amorphous Mg0.8W0.2OxNy (N/(N+O) = 0.22); ML-r²SCAN with HSE06's shift (remark: a learned potential made the glass; this method failed a lab check); estimated optical band gap Eg from the Tauc plot 3.84 eV
V2Ru3S4O4 (C2/c); ML-hybrid DFT (HSE06); estimated Eg 0.09 eV
amorphous W68Sn21Si11 oxide; ML-DFT (r2SCAN) (remark: a learned potential made the glass); zero-frequency dielectric constant 9.5
Na4Ca3TiS8 (R-3m); ML-DFT (r2SCAN); enthalpy of formation -1.68 eV per atom
BaY2TeAs4 (P2/m); ML-DFT (r2SCAN); bulk modulus B 55 GPa
amorphous Si0.51Mg0.27La0.22O1.62; ML-DFT (r2SCAN) (remark: a learned potential made the glass); zero-frequency dielectric constant 10.1
Ti3VGa2N2 (P3m1), (10-10) surface; ML-DFT (r2SCAN); Cl adsorption energy (r2SCAN) -2.09 eV
BaH22C11O5 (P21/c), (001) surface; ML-r²SCAN+rVV10; valence band maximum below the vacuum level 5.33 eV
zinc(II) sulfide (P63mc), substitutional vanadium on the zinc site; ML-r²SCAN with HSE06 band edges (remark: further charges may be stable); ε(0/1−) − Ev 3.49 eV
actinium phosphide (Fm-3m), (331) surface; ML-DFT (r2SCAN); WF 3.06 eV
amorphous SiO2–HfO2 dielectric stack incorporating a layer of Ta–Tc–O with cation fractions of 75% Ta and 25% Tc; ML-DFT (r2SCAN) (remark: a learned potential made the glass; this method failed a lab check; the HfO2 is largely crystalline); threshold voltage shift -0.316 V
magnesium sulphide (Pnma), neutral vacant magnesium site, magnesium chemical potential at its upper limit; ML-r²SCAN+rVV10; formation enthalpy 5.64 eV
Li2CdSnS4 (I-42m), N on S's site, in the growth that favours it most; ML-r²SCAN+rVV10 with HSE06 band edges (remark: further charges may be stable); defect formation enthalpy with the Fermi energy at midgap 3.44 eV
Hf6BeTe2 (P-62m); ML-DFT (r2SCAN); estimated Eg 0.00 eV
K2S3 (100) (Cmc21) covered by YPt3 (100) (Pm-3m); ML-r²SCAN+rVV10 with HSE06 band edges (remark: this method failed a lab check); electron Schottky barrier 1.44 eV
Fm-3m HfO2(110) on F-43m InAs(100); ML-r²SCAN+rVV10 with HSE06 band edges; VBO (film relative to the substrate) -3.32 eV
Zr2Ni2InSb (I-42d); ML-DFT (r2SCAN); electron band mass 0.66 m_e
VIn3Ag3AsSe10 (P1), T/K = 300; ML-r²SCAN+rVV10; isotopically pure lattice thermal conductivity 0.45 W/mK
Y10Zn4Hg6O25 (P-1), mercury-on-yttrium antisite; ML-DD-RSH-CAM (remark: further charges may be stable); ε(0/1−) − Ev 1.86 eV
ordered Mg0.8Zn0.2S (R3m); ML-r²SCAN+rVV10; κL (avg., isotopically pure, 300 K, r2SCAN-BTE) 17.6 W/mK
amorphous K0.65B0.24Ti0.11O0.905; ML-r²SCAN+rVV10 (remark: a learned potential made the glass); density ρ 2.80 g/cc
amorphous Ga50Lu28Hf22 oxide; ML-DFT (r2SCAN) (remark: a learned potential made the glass); zero-frequency dielectric constant 14.1
amorphous SiO2–HfO2 dielectric stack incorporating a layer of Be–Mg–O with cation fractions of 50% Be and 50% Mg; ML-DFT (r2SCAN) (remark: a learned potential made the glass; this method failed a lab check; the HfO2 is largely crystalline); threshold voltage shift -0.148 V
YPt4IrAl2 (R-3m); ML-DFT (r2SCAN); estimated Eg 0.00 eV